Approximate values: calculated results with some random noise added.

Entry for Heᵢ migration in TiO₂ (titanium dioxide) (P4₂/mnm, rutile, q=0): approximate DFT-HSE06 migration barrier Em in the [0 0 1] direction = 0.1 eV.
For the work of separation for cubic LaP(100) on hexagonal AlN(10-10), the approximate r²SCAN+rVV10 value is about 1.76 J m⁻².
The approximate DFT-HSE06 value of the pairing energy (Sn_Si (q = 0) + Cᵢ (q = +1) → (Sn_Si–Cᵢ) (q = +1), positive if bound) for a substitutional Sn dopant complexed with a C interstitial defect in diamond cubic silicon (Fd-3m) is about 0.2 eV.
The approximate DFT-HSE06 functional places the metastable (-3/-2) triple acceptor level below the conduction band for Cd-site Na complexed with a Cd vacancy defect in zincblende cadmium telluride at about 0.78 eV.
Density functional theory with approximate DFT-r2SCAN puts the migration barrier Em in the [0 0 1] direction for Crᵢ migration in Ga₂O₃ (gallium oxide) (C2/m, β-phase, q=+3, unpaired electrons: 3) (remark: In r2SCAN a form with the displaced host atom further from the guest, or the host further rearranged, lies up to 0.3 eV below the lowest compact form; By the program's test, r2SCAN's top is a crossing of two electronic states, and not a smooth saddle) at 1.6 eV.
Turning to a Ti₂CCl₂ contact to single-layer MoTe₂, the approximate r²SCAN+rVV10 unrelaxed interfacial cleavage energy amounts to about 0.48 J m⁻².
This section concerns the interface between PtSi and Si(001), with interfacial Bi (remark: this method failed its lab check), whose p-type Schottky barrier in approximate r²SCAN with HSE06 band edges is 0.24 eV.
Approximate r²SCAN+rVV10 with HSE06 band edges | a NbC(100) contact to single-layer HfSe₂ (remark: this method failed a lab check: a barrier's change between two contacts, against spectra) | n-type Schottky barrier | 0.18 eV
What does approximate DFT-r2SCAN give for the relative energy of the most stable configuration found at 4.56 Å separation (q = -2, closest pair set to zero) of Zn-site Li complexed with Zn-site Li in wurtzite zinc oxide? -0.2 eV.
The approximate DFT-HSE06 data give the (0/+1) donor level above the valence band for Si-site P complexed with a Si vacancy defect in zincblende Si₀.₅Ge₀.₅ (ordered alloy) (remark: P_Si–v_Si(+1) can rearrange into a lower defect; P_Si–v_Si can rearrange into a lower defect) as about -0.11 eV.
Q: What is the approximate DFT-HSE06 (+1/+4) transition level above the valence band for Ti-site Al complexed with O-site N in anatase (titanium dioxide)? A: 2.3 eV.
Checked the approximate r²SCAN+rVV10 unrelaxed interfacial cleavage energy for monolayer GaS on Ag(111) and got 0.8 J m⁻².
Note on Mg on Zr's site next to Nb on Zr's site in monoclinic ZrO2 (P21/c): pairing energy (Mg_Zr (q = -2) + Nb_Zr (q = -1) → (Mg_Zr–Nb_Zr) (q = -3), positive if bound) with approximate DFT-r2SCAN is -0.34 eV.
Modelling the YAl₀.₅Sc₀.₅O₃/Na₀.₅Ag₀.₅SbO₃ interface, (001) orientation, at the in-plane lattice constant of YAl₀.₅Sc₀.₅O₃ (remark: this method failed a lab check: barrier for electrons) with approximate dielectric-dependent hybrid+SOC, one finds that the CBO (Na₀.₅Ag₀.₅SbO₃ − YAl₀.₅Sc₀.₅O₃) is -4.60 eV.
Applied to antimony occupying the phosphorus site at the boundary between the In₀.₅Al₀.₅P layer and the underlying In₀.₅Ga₀.₅P(001) (1.55×10¹⁴ atoms/cm²), approximate DFT-r2SCAN gives the band offset shift (In₀.₅Al₀.₅P − In₀.₅Ga₀.₅P) as about 0.0 eV.
For the SiGe (Ge fraction 0.96875)/SiGe (Ge fraction 0.5) interface, (001) orientation, at the in-plane lattice constant of Si₀.₅Ge₀.₅, the approximate HSE06+SOC VBO (Si₀.₀₃₁₂₅Ge₀.₉₆₈₇₅ − Si₀.₅Ge₀.₅) is about 0.47 eV.
